At the ML-r2SCAN level, Zr2Ir3Ni (space group R-3m) shows a hyperbolic window width of 0.000 eV.

At the ML-r2SCAN level, the Ba-Sc-Ru compound BaSc5Ru4 (space group P4/mmm, No. 123) shows a hyperbolic window width of 0.000 eV.

At the ML-r2SCAN level, YScGe4IrAu (space group R-3m, No. 166) shows a hyperbolic window width of 0.000 eV.

According to ML-r2SCAN, Ca8Co8SeS7 (space group P3, No. 143) has a hyperbolic window width of 0.046 eV.

According to ML-r2SCAN, Ba2Ca9Hf6V3Ag3P22 (space group P1, No. 1) has a hyperbolic window width of 0.002 eV.

According to ML-r2SCAN, the Y-Mo compound Y3Mo4 (space group I4/mmm, No. 139) has a hyperbolic window width of 0.000 eV.

According to ML-r2SCAN, the Ca-Zn-Ag compound Ca4ZnAg (space group C2/c, No. 15) has a hyperbolic window width of 0.000 eV.

According to ML-r2SCAN, the La-Fe-Au compound La2FeAu3 (space group R-3m, No. 166) has a hyperbolic window width of 0.000 eV.